Estimates, from a fitted model

# ML-estimated Debye θ [kelvins]; ML-estimated formation enthalpy per atom [eV/atom]; ML-estimated volume per atom V₀ [Å³]; ML-estimated bulk modulus [gigapascals]
GeSnSe is 220, -0.24, 24.6, 42.6
SbAu₂ is 170, -0.02, 20.0, 105
Ca₂ZrGeSi₂O₁₀ is 540, -3.2, 12.31, 126
RuInY is 250, -0.47, 20.9, 102
NbPd2Mg is 270, -0.45, 15.83, 145
LaSr0.91Ba0.09NiO4 is 390, -2.7, 13.20, 131
LiAuO is 230, -1.0, 13.49, 67
B₂CPt₂Sc is 360, -0.58, 11.91, 228